Estimates for ideal, clean interfaces

Formula  Functional  Remark  Interfacial work of separation [J m⁻²]
tetragonal Na4OI2(001) covered by cubic PrPt2(110)  ML-predicted r2SCAN+rVV10  this method failed a lab check: work of separation  0.62
cubic Ta(110) covered by hexagonal Pd2Si(11-21)  ML-predicted r2SCAN+rVV10  -  4.1